# Machine-learning estimates for known or invented materials

formula; theory; remark; estimated Tauc gap [eV]
(Al2O3)0.426(Y2O3)0.313(SiO2)0.261 glass; ML-r2SCAN with HSE06's shift; "a learned potential made the glass; this method failed a lab check"; 5.97
amorphous Zn69Si21Co10 oxynitride with 50% N; ML-r2SCAN with HSE06's shift; "a learned potential made the glass; this method failed a lab check"; 2.64
(Ta2O5)0.58(B2O3)0.33(P2O5)0.09 glass; ML-r2SCAN with HSE06's shift; "a learned potential made the glass; this method failed a lab check"; 4.86
(SiO2)0.864(Al2O3)0.091(P2O5)0.045 glass; ML-r2SCAN with HSE06's shift; "a learned potential made the glass; this method failed a lab check"; 7.30